All values below are estimates from a machine-learned model of what the named method would give, not calculations or measurements. Some random noise has been added.

What does ML-estimated hybrid DFT (HSE06) give for the binding energy (positive if they attract) (between neutral defects) of Ru on Ge's site next to interstitial B in diamond-cubic Ge (Fd-3m)? 2.35 eV.
Going by ML-estimated hybrid DFT (HSE06), the pairing energy (neutral defects, energy released on pairing) for Mg at the La position next to Ru at the La position in A-La2O3 should be 0.6 eV.
The ML-estimated hybrid DFT (HSE06) prediction for the binding energy Eb for neutral pair from neutral constituents (energy cost of separating the pair) of an interstitial fluorine atom complexed with a zirconium substitutional in diamond cubic silicon (No. 227) is about 1.3 eV.
Note on the Re_Si-H_i associate in zinc-blende SiGe (#216, an ordered alloy): binding energy Eb for neutral pair from neutral constituents (positive = bound) with ML-estimated hybrid DFT (HSE06) is 2.4 eV.
Within the ML-estimated hybrid DFT (HSE06) approximation, the E_bind (positive = bound) for neutral defects for a Br–Re defect pair (BrO–ReSc) in C-type Sc₂O₃ takes the value 0.6 eV.
If you need the E<sub>bind</sub> (positive means attraction) for neutral defects for Pd on Ge's site next to interstitial Ag in zinc-blende SiGe (F-43m, an ordered alloy), ML-estimated hybrid DFT (HSE06) gives 1.4 eV.
In ML-estimated r2SCAN+rVV10, the relaxed separation work (lower of the values for leaving the impurity on the film or on the substrate) associated with the Ir (111)-on-TiN (110) interface carrying 11.1 atoms of sulfur per square nanometre (remark: this method has passed no lab check, and failed one on pairs that react) is 2.2 J/m^2.
With exchange and correlation described by ML-estimated DFT (r2SCAN), the relaxed work of adhesion for Au (111) in contact with Ti-terminated Ti2SC (0001) across an interface containing nitrogen impurities at 6.5e14 cm⁻² (remark: not checked against measurements) is 1.1 J/m^2.
Question: For the zirconium interstitial sitting between the Lu0.8Nb0.2O1.7 film and the Ge (100) surface (remark: an idealized interface; a learned potential made the glass), what is the dopant segregation energy (positive if the dopant prefers the semiconductor interior to every interface site) in ML-estimated DFT (r2SCAN)? Answer: about -5.02 eV.
Q: What is the ML-estimated hybrid DFT (HSE06) Eb for neutral defects (positive if bound) for In on B's site next to Na on B's site in h-BN (P63/mmc)? A: 2.7 eV.
Within the ML-estimated hybrid DFT (HSE06) approximation, the Eb (neutral defects, energy cost of separating the pair) for a complex of a substitutional germanium impurity at the tungsten site and a substitutional bismuth impurity at the tungsten site in 2H-tungsten diselenide (P63/mmc) takes the value 0.7 eV.
The table lists the ML-estimated hybrid DFT (HSE06) pairing energy for neutral defects (positive means attraction) for C on N's site next to interstitial Mo in wurtzite AlN (P63mc) as 5.1 eV.
Modelling interstitial Fe next to interstitial Ni in wurtzite GaN (P63mc) with ML-estimated hybrid DFT (HSE06), one finds that the Eb (positive = bound) for neutral defects is 2.0 eV.
The value we adopt for the ML-estimated DFT (r2SCAN) solute segregation energy (energy with the dopant at its preferred interface site less that with it in the semiconductor) of an extra zinc atom between lattice sites at an interface site in the Na/SiGe (110) stack (remark: an idealized interface) is -1.63 eV.
